Estimates, from a fitted model

Columns: ML-estimated bulk modulus [GPa]; ML-estimated Young's modulus [GPa]; ML-estimated highest phonon frequency [cm⁻¹]
Ni₀.₆Pd₀.₄ is 182 180 269
Ce₂La₂O₇ is 150 180 528
Mn7IrN3 is 158 240 604
OsP₁.₈Bi₀.₂ is 199 320 514
BaTi₂Si₂O₉ is 103 170 1074
GaPMo is 169 250 409
YbGa₃ is 70 100 216
BaYbSi₄N₇ is 177 280 1080
Fe5YbO5 is 138 140 620
Zr4Ge3Mo2O20 is 130 140 930
Hf6Ge5 is 145 200 268
Sn₂H₂SO₅Br₂ is 21.4 32 2331
Sn₀.₆₈Pb₀.₃₂S₀.₉₂ is 38.0 50 266
Ni(ErSe₂)₂ is 64 78 234
Dy₂BaGa₂O₇ is 138 180 747
Ba2FeO6P is 107 130 991
LaMg₂Ir₂ is 96 90 302
Sc₆MnBi₂ is 69 90 265
Cmmm Mn(FeB)2 is 210 310 738
HfLaAuW is 103 100 193
ZnAsSeO is 33.2 46 690
SiBiO₂Br is 43.0 57 990
GaO₄ is 61 100 1064
Ga1.28Sb0.72Te0.06 is 54 67 204
praseodymium dititanate is 169 220 773
Cr₂GaO₀.₀₁C₀.₉₉ is 190 230 672
ErTiCo₁₁ is 167 190 344
HfC₂ is 216 300 1122
Tm0.4Dy0.6CrO3 is 199 260 719
CaAl₂(SiS₄)₂ is 39.2 51 607
PO₂ is 25.5 44 1339
K₂HfN₆O₁₈ is 18.9 25 1467